Estimates for ideal, clean interfaces

{"compound": "cubic LaMg(110)/orthorhombic FeB(001) junction", "method": "ML-estimated r²SCAN+rVV10", "work of separation (WoS) [J m⁻²]": 2.7}
{"compound": "D0a TaNi3(001)/orthorhombic SrCaSi(001) junction", "method": "ML-estimated r²SCAN+rVV10", "remark": "this method failed a lab check: work of separation", "work of separation (WoS) [J m⁻²]": 2.5}